Surrogate-model predictions for known or invented materials (not simulated directly).

an AgZr gate electrode on amorphous HfSiO4 was studied in ML-r2SCAN (remark: a learned potential made the glass; this method failed a lab check), where its effective work function (EWF) equals 3.95 eV.

a crystalline RuSrN2 gate electrode on amorphous ZrO2 was studied in ML-r2SCAN (remark: a learned potential made the glass; this method failed a lab check), where its effective work function (EWF) equals 3.83 eV.